Predictions of a model fitted to DFT for real and hypothetical materials (not first-principles results)

1. a-SiO2/a-HfO2 interface with Nd–Zr oxide interlayer (cation ratio 75:25): ML-r²SCAN (remark: a learned potential made the glass; this method failed a lab check; the HfO2 is largely crystalline) V_th shift -0.464 V
2. HfPtPdGa [I-4m2, tetragonal]: ML-r²SCAN G-modulus 45.9 GPa
3. Na2Cr2TiS6 [C2/m, monoclinic], antisite S on the Cr sublattice, in the growth environment that most promotes this defect: ML-r2SCAN+rVV10 with HSE06 band edges (remark: further charges may be stable) E_form (E_F at midgap) 2.21 eV
4. Ba7Ga9CoGe4 [P4/nmm, tetragonal]: ML-r²SCAN average linear thermal expansion coefficient at 300 K 18.1 10⁻⁶/K
5. Ba4VRh2O9 [P321, trigonal]: ML-HSE predicted bandgap energy 2.23 eV
6. Si0.63Mg0.19Sc0.1La0.08O1.72 glass: ML-r²SCAN (remark: a learned potential made the glass) predicted band gap (tail states included) 4.36 eV
7. amorphous Al40In34P19Ti7 oxide: ML-r2SCAN+rVV10 (remark: a learned potential made the glass) Young modulus 103 GPa
8. Mn5In [Cmmm, orthorhombic], (130) surface: ML-r²SCAN surface energy per unit area 1.45 J m⁻²